Estimates, from a fitted model

For each compound: ML-estimated lattice constant c [Å]; ML-estimated melting point [kelvin]; ML-estimated bulk modulus K [GPa]; ML-estimated thermal conductivity [W m⁻¹ K⁻¹]
Li₀.₉Sc₀.₉₅Zr₀.₀₅O₂ (I4₁/amd): 11.5 2303 124 6.1
Er5 Ni16 Sb12 Zr3 (P6̄2m): 5.9 1554 119 9.7
SrMgC₁.₈Se₀.₂O₆ (R3̄): 16.1 1259 83 2.57
Ge2 Nd1 Pd2 (I4/mmm): 10.1 1701 114 20.8
Mg1 Pr2 Si2 (P4/mbm): 4.37 1721 69 8.1
CuPd2Se2 (I4/mmm): 9.3 1070 101 5.3
Cs7 Ga13 (R3̄m): 17.3 828 26.1 2.01
Mn1 Nb2 O9 Sr3 (P3̄m1): 7.4 2002 142 2.02
Cu1 Hf1 O1 P1 (P4/nmm): 9.2 1953 155 3.16
C2 Ni3 Sr1 (P6/mmm): 5.4 1494 117 18.9
Co1 H6 Zr1 (R3̄): 10.6 918 71 4.27
Cu₂Zn₀.₃₅Mg₀.₆₅SnS₄ (I4̄): 11.1 1249 69 2.42
F12 Ge3 K2 O1 (R3̄m): 12.9 702 28.1 1.59
Mn1 O4 Tb1 (I4₁/amd): 7.1 1874 131 5.4
Ge2 Mg1 Y2 (P4/mbm): 4.09 1913 76 13.5
TeBr4 (P31c): 10.9 443 9.8 0.52
LaNi₂P₀.₃₁Ge₁.₆₉ (I4/mmm): 10.2 1645 113 14.0
Ba2MgIrO12 (P-31m): 8.7 980 54 1.88
K4Cl2O (I4/mmm): 16.3 872 19.4 1.39
Ni4CoSiB2 (I4/mcm): 7.1 1408 226 17.8
Co1 F6 Na1 Zn1 (P4₂/mnm): 8.0 1000 58 2.47
Sc2Fe3O7 (P63/mmc): 14.8 1936 168 8.8
Nb4NiP (P4/mcc): 4.82 2056 213 12.6
Co2 Ir1 (P6̄2m): 4.01 1823 248 56